Surrogate-model predictions for known or invented materials (not first-principles results).

At the ML-r2SCAN+rVV10 with HSE06 band edges level, P63/mmc WSe2(0001) on Fd-3m Ge(110) shows a VBO (WSe2 − Ge) of -0.59 eV.

According to ML-r2SCAN+rVV10 with HSE06 band edges, a film of hexagonal BN(0001) on rhombohedral RbNdS2(10-14) (remark: 4f levels left out) has a VBO (BN − RbNdS2) of -1.55 eV.

At the ML-r2SCAN+rVV10 with HSE06 band edges level, a film of vacancy-ordered double perovskite Cs2ZrCl6(100) on trigonal SrMg2Bi2(0001) shows a VBO (Cs2ZrCl6 − SrMg2Bi2) of -4.64 eV.

According to ML-r2SCAN+rVV10 with HSE06 band edges, a film of fluorite CaF2(110) on cubic SrS(100) has a VBO (CaF2 − SrS) of -4.62 eV.